# Neural-network predictions for known or invented materials (not calculations)

When a V(Se) center in Cu2GaBSe4 in I-4 is calculated with ML-DD-RSH-CAM (remark: further charges may be stable), the transition level above valence band (0/-1) is 1.60 eV. We ran ML-r²SCAN+rVV10 on C17Au11IBa6 in Cc and found that its hole mass is 0.99 m_e.